Estimates, from a fitted model

For each compound: ML-estimated enthalpy of formation [eV/atom]; ML-estimated thermal conductivity [W/(m K)]; ML-estimated mean atomic volume [Å³/atom]; ML-estimated Vickers hardness H_V [GPa]
VAg3: 0.14 29.3 16.55 1.79
V5In3 (I4/mcm): -0.02 5.6 16.68 3.94
Cs3GdO3: -2.20 0.90 26.0 1.80
GeSe3: -0.23 1.73 27.2 0.77
Ag3As: 0.03 20.9 17.70 1.52
MgSnO3: -2.44 11.5 11.13 8.0
CsKHgBr4: -1.44 0.383 38.5 0.350
Tb2Nb4SeO12: -3.09 1.83 13.29 6.5
Mg3XeF8: -3.08 3.10 13.08 3.99
BiIS0.36Se0.64: -0.38 0.58 31.3 0.76
NiS2F8: -1.81 1.66 14.24 1.97
I4O5: -0.34 1.54 21.2 2.19
SBr4: -0.13 0.98 32.7 0.471
Tl5Sb3: -0.05 7.2 29.6 1.00
AlNi2Si: -0.55 40.5 11.40 4.87
Mn1.5V1.5N1.95: -0.83 14.9 9.91 11.4
NiO2: -0.77 61 9.76 10.9
Cs2BaICl5: -2.06 0.428 35.7 0.68
CrIO3 (Pca21): -1.34 2.82 14.08 7.1
La2TeBr2: -1.98 8.1 33.4 1.25
Cu2SiO4: -1.79 5.4 10.56 7.4
RbSn2Cl5: -1.41 0.57 29.2 0.453
Ta3BrO7: -2.85 2.52 14.58 7.1
Pt3Au11 (C2/m): 0.00 159 16.41 1.42